This document contains no calculations or measurements, only machine-learned estimates of what each named method would give. Some random noise has been added.

The surrogate HSE06 data give the pair binding energy (energy released on pairing) for neutral pair from neutral constituents for the Ba–Mn complex (BaGe–MnSi) in zinc-blende SiGe (F$\bar{4}$3m, modeled as an ordered alloy) as 2.1 eV.
The value we adopt for the surrogate HSE06 incremental interstitial binding energy of N at an interstitial site trapped by a complex of one vacancy and four Ga on adjoining lattice sites in diamond-cubic Ge (remark: all defects neutral) is 5.2 eV.
For reference, the surrogate HSE06 binding energy Eb (energy released on pairing) for neutral defects for a carbon interstitial next to calcium on the germanium site in zinc blende Si0.5Ge0.5 (long-range-ordered alloy) is 1.41 eV.
Method: surrogate HSE06; property: overall cluster binding energy (all species neutral, positive when more stable than the fully separated parts); structure: a complex of one vacancy and three Sn on adjoining lattice sites in diamond cubic Si (Fd-3m); value: 2.41 eV.
System: a Sc substitutional on Ge paired with Au at an interstitial site in zinc-blende Si<sub>0.5</sub>Ge<sub>0.5</sub> (#216, compositionally ordered alloy); functional: surrogate HSE06; binding energy of the complex for neutral pair from neutral constituents (energy cost of separating the pair): 2.91 eV.
Based on surrogate HSE06, the total binding energy for the dopant-decorated vacancy SbC2V in germanium (remark: all defects neutral) is estimated at about 1.75 eV.
The predicted interstitial trapping energy for an interstitial Mo atom trapped by a single Sb4V defect in diamond-cubic Ge (Fd-3m) (remark: all defects neutral), using surrogate HSE06, is 1.2 eV.
At the surrogate HSE06 level, the sequential binding energy (energy with which the preformed neutral cluster holds one further neutral interstitial) for one H atom in an interstitial position added to the vacancy-centred Mg3V cluster in diamond-cubic Ge (Fd-3m) is about 2.23 eV.
If you need the incremental interstitial binding energy for a dopant-vacancy complex of composition BiV in diamond-cubic Ge (Fd-3m) after capturing Ni at an interstitial site (remark: all defects neutral), surrogate HSE06 gives about 2.7 eV.
If you need the binding energy (positive if they attract) (between neutral defects) for the Cu<sub>i</sub>-Hf<sub>Ge</sub> complex in germanium, surrogate HSE06 gives 0.8 eV.
Our surrogate HSE06 estimate of the E_bind for neutral pair from neutral constituents (positive means attraction) for the (O_Ge + Niᵢ) complex in α-germanium is 2.1 eV.
The surrogate HSE06 result for the E_b (neutral defects, positive = bound) of Pt substituting for Ge adjacent to Se substituting for Si in zincblende SiGe (ordered arrangement of the alloy atoms) is 1.6 eV.
In surrogate HSE06, the binding energy of the complex (neutral defects, energy cost of separating the pair) associated with Ca on Si's site next to O on Si's site in zinc-blende SiGe (F-43m, an ordered alloy) is 2.4 eV.
Density functional theory with surrogate HSE06 puts the E_bind (neutral pair from neutral constituents, energy released on pairing) for Al on Si's site next to Zr on Ge's site in zinc-blende SiGe (F-43m, an ordered alloy) at about 0.05 eV.
For interstitial Pd neighboring a substitutional C impurity in elemental silicon-I, we find the surrogate HSE06 Eb for neutral pair from neutral constituents (energy released on pairing) to be about 0.0 eV.
